Machine-learning estimates, not calculations

ML-predicted r²SCAN+rVV10 run on I4/mcm Ta2Ni(211) on P63/mmc Ti3SiC2(0001) finished: W_sep = 5.16 J/m²
ML-predicted r²SCAN+rVV10 run on Ibam SiS₂(100) on 4H SiC(0001)A finished: W_sep = 0.98 J/m²
ML-predicted r²SCAN+rVV10 run on P-4m2 AlInAs2(100) [zincblende (110)] on I-43d Sc4C3(110) finished: W_sep = 2.3 J/m²
ML-predicted r²SCAN+rVV10 run on Pnma Ca₃AsN(100) on P2₁3 RuSi(110) finished: W_sep = 2.13 J/m²
ML-predicted r²SCAN+rVV10 run on Fm3̄m Pb(111) on P2₁/m Ir₄Si₅(001) finished: W_sep = 2.03 J/m²
ML-predicted r²SCAN+rVV10 run on La(001)/TiSi₂(001) (C54 structure) (remark: this method has passed no lab check, and failed one on pairs that react) finished: W_sep = 2.33 J/m²
ML-predicted r²SCAN+rVV10 run on R3̄c Ni₃C(011̄2) on Pbcn W₂C(010) finished: W_sep = 5.44 J/m²
ML-predicted r²SCAN+rVV10 run on Pm3̄m TlBr(110) on I4̄2d ZnGeP₂(101) finished: W_sep = 0.6 J/m²
ML-predicted r²SCAN+rVV10 run on Fm3̄m Ag(111) on I4/mmm TiAl₃(001) finished: W_sep = 2.52 J/m²
ML-predicted r²SCAN+rVV10 run on P3̄m1 MgAl₂C₂(101̄1) on P6₃mc CdSe(101̄0) finished: W_sep = 0.67 J/m²
ML-predicted r²SCAN+rVV10 run on Hf(0001)/HfSi₂(111) (C49 structure) (remark: this method has passed no lab check, and failed one on pairs that react) finished: W_sep = 4.14 J/m²
ML-predicted r²SCAN+rVV10 run on Fd3̄m Ge(110) on R3̄m Ba₃V₂O₈(0001) finished: W_sep = 0.29 J/m²
ML-predicted r²SCAN+rVV10 run on Pm3̄m ZrRu(100) on I4̄2d AgInS₂(110) (remark: this method failed a lab check: work of separation) finished: W_sep = 2.85 J/m²
ML-predicted r²SCAN+rVV10 run on Pm3̄m NbIr₃(111) on Fm3̄m Co(111) finished: W_sep = 4.64 J/m²
ML-predicted r²SCAN+rVV10 run on Fm3̄m SrSe(100) on Pnnm FeAs₂(101) finished: W_sep = 0.76 J/m²
ML-predicted r²SCAN+rVV10 run on Fm3̄m LaH₂(111) on R3̄m Pt₂Te₃(0001) finished: W_sep = 1.76 J/m²